Compound & Space group & Case & Method & Remark & Result \\
\hline
amorphous Al68Sr22Lu10 oxide & - & - & ML-r²SCAN+rVV10 & a learned potential made the glass & mass density 4.1 g/cc \\
trigonal Si3N4 & P31c, No. 159 & S_{N} & ML-r²SCAN with HSE06 band edges & further charges may be stable & (0/+1) charge transition level above the VBM 4.2 eV \\